{"formula": "Cd6Li3Sb4As", "sg": "P-3m1, No. 164", "xc": "ML-r2SCAN meta-GGA", "incompressibility [GPa]": 44}
{"formula": "Y3CTe", "sg": "Pm-3m, No. 221", "xc": "ML-r2SCAN+rVV10", "incompressibility [GPa]": 83}
{"formula": "RaNi8Pt2S", "sg": "R-3m", "xc": "ML-DFT (PBEsol)", "incompressibility [GPa]": 126}
{"formula": "Sn8Co7", "sg": "P2/m, No. 10", "xc": "ML-r2SCAN meta-GGA", "incompressibility [GPa]": 105}
{"formula": "Ag2Cu2Ho7", "sg": "C2/m, No. 12", "xc": "ML-r2SCAN meta-GGA", "incompressibility [GPa]": 60}
{"formula": "Ir2Cu2PtRhTi2", "sg": "P-4m2, No. 115", "xc": "ML-r2SCAN meta-GGA", "incompressibility [GPa]": 238}
{"formula": "Mg3CdO4", "sg": "P3m1, No. 156", "xc": "ML-r2SCAN meta-GGA", "incompressibility [GPa]": 124}
{"formula": "Ru4MoV6Sc", "sg": "P4/mnc, No. 128", "xc": "ML-r2SCAN meta-GGA", "incompressibility [GPa]": 220}